Estimated by a model fitted to DFT

surrogate r2SCAN+rVV10 run on Os (0001) on ZnGa2O4 (001) (remark: this method failed a lab check: a work of adhesion's change between two substrates) finished: interfacial cleavage energy = 1.4 J m⁻²
surrogate r2SCAN+rVV10 run on Ni (111) grown on Ag2O3 (010) (remark: this method failed a lab check: work of separation) finished: work of separation (WoS) = 4.8 J m⁻²
surrogate r2SCAN+rVV10 run on Sr2Nb2O7 (010) grown on BaMgF4 (010) finished: work of separation (WoS) = 1.1 J m⁻²
surrogate r2SCAN+rVV10 run on Sr2Ru3O10 (100) grown on TaP (001) finished: work of separation (WoS) = 4 J m⁻²
surrogate r2SCAN+rVV10 run on Ir (110) grown on Cu3Ge (001) finished: work of separation (WoS) = 4.1 J m⁻²
surrogate r2SCAN+rVV10 run on Fm-3m Pd(100) on R-3m PtCoO2(0001) finished: work of separation (WoS) = 4.8 J m⁻²
surrogate r2SCAN+rVV10 run on RuIn3 (101) grown on Sr2SnS4 (100) finished: work of separation (WoS) = 0.9 J m⁻²
surrogate r2SCAN+rVV10 run on Pm-3m TiIr3(110) on Pm-3n Nb3Au(110) finished: work of separation (WoS) = 6.5 J m⁻²
surrogate r2SCAN+rVV10 run on Ce(111) on SrF2(111) (fluorite structure) (remark: this method failed a lab check: a work of adhesion's change between two substrates) finished: interfacial cleavage energy = 0.6 J m⁻²
surrogate r2SCAN+rVV10 run on Pm-3m BaMoO3(100) on P6/mmm LaGa2(10-12) finished: work of separation (WoS) = 2.2 J m⁻²
surrogate r2SCAN+rVV10 run on TaB (010) grown on V3S (110) finished: work of separation (WoS) = 5.6 J m⁻²
surrogate r2SCAN+rVV10 run on GeSe (100) grown on Ar (111) finished: work of separation (WoS) = 0.1 J m⁻²
surrogate r2SCAN+rVV10 run on P63/mmc ZrNi3(10-10) on Pm-3m CoGa(110) finished: work of separation (WoS) = 3.8 J m⁻²
surrogate r2SCAN+rVV10 run on Cmcm LaRh(001) on P63mc PbI2(0001) [4H polytype] (remark: this method failed a lab check: work of separation) finished: work of separation (WoS) = 0.9 J m⁻²
surrogate r2SCAN+rVV10 run on Fm-3m Cu(110) on Ia-3 Dy2O3(110) (remark: this method failed a lab check: work of separation) finished: work of separation (WoS) = 1.6 J m⁻²
surrogate r2SCAN+rVV10 run on TaC (100) grown on Cu (111) finished: work of separation (WoS) = 2.4 J m⁻²
surrogate r2SCAN+rVV10 run on Sr2Ru3O10 (10-1) grown on CaF2 (110) (remark: this method failed a lab check: work of separation) finished: work of separation (WoS) = 1 J m⁻²
surrogate r2SCAN+rVV10 run on hexagonal MoS2 (0001) grown on AlN (0001)A finished: work of separation (WoS) = 0.7 J m⁻²
surrogate r2SCAN+rVV10 run on Ta3AlC2 (0001) grown on Ti2AlN (0001) finished: work of separation (WoS) = 6.3 J m⁻²
surrogate r2SCAN+rVV10 run on SrO (100) grown on Bi2Te2Se (0001) finished: work of separation (WoS) = 0.4 J m⁻²
surrogate r2SCAN+rVV10 run on V3S (101) grown on NaRhO2 (0001) (remark: this method failed a lab check: work of separation) finished: work of separation (WoS) = 0.8 J m⁻²
surrogate r2SCAN+rVV10 run on FePt (001) grown on TlCl (100) (remark: this method failed a lab check: work of separation) finished: work of separation (WoS) = 0.5 J m⁻²
surrogate r2SCAN+rVV10 run on hexagonal C (0001) grown on Sr (0001) finished: work of separation (WoS) = 1.1 J m⁻²
surrogate r2SCAN+rVV10 run on Zr (10-11) grown on CsCl (110) (remark: this method failed a lab check: work of separation) finished: work of separation (WoS) = 0.8 J m⁻²
surrogate r2SCAN+rVV10 run on Sb (0001) on Sc-terminated ScB2 (0001) (remark: this method has passed no lab check, and failed one on pairs that react) finished: interfacial cleavage energy = 1.6 J m⁻²
surrogate r2SCAN+rVV10 run on Au (111) on YVO4 (110) (remark: this method failed a lab check: a work of adhesion's change between two substrates) finished: interfacial cleavage energy = 0.5 J m⁻²
surrogate r2SCAN+rVV10 run on MoB2 (10-11) grown on CoGe (110) finished: work of separation (WoS) = 4.3 J m⁻²
surrogate r2SCAN+rVV10 run on CaO2 (001) grown on ScPdSb (100) finished: work of separation (WoS) = 0.7 J m⁻²
surrogate r2SCAN+rVV10 run on Ge (100) grown on ZnSe2 (100) finished: work of separation (WoS) = 1.1 J m⁻²
surrogate r2SCAN+rVV10 run on Ce (001) on LiTaO3 (10−10) (remark: this method failed a lab check: a work of adhesion's change between two substrates) finished: interfacial cleavage energy = 1.8 J m⁻²
surrogate r2SCAN+rVV10 run on V2O5 (001) grown on Sb2Te2Se (0001) finished: work of separation (WoS) = 0.3 J m⁻²
surrogate r2SCAN+rVV10 run on CdF2 (111) grown on Ta2O5 (110) finished: work of separation (WoS) = 1 J m⁻²